{"compound": "TiSi4O10", "space_group": "P-1, #2", "system": "interstitial H", "method": "an ML model of the study of a defect (r2SCAN, against HSE06's band edges)", "remark": "further charges may be stable", "formation energy of the defect with the Fermi level at mid-gap, under growth conditions that favour it [eV]": 0.39}